ML estimates for materials that may not exist (not simulated directly):

Calculations on a Ni(111) (Fm-3m)/Ba$_3$W$_2$O$_9$(01-12) (R-3c) stack with ML-r2SCAN+rVV10 with HSE06 band edges (remark: this method failed a lab check) yield an electron injection barrier of 1.27 eV.
With ML-HSE06, we obtain for non-crystalline Se-Te-Sb (26 at.% Te and 21 at.% Sb, balance Se) (remark: a learned potential made the glass) a predicted band gap (tail states excluded) of 1.36 eV.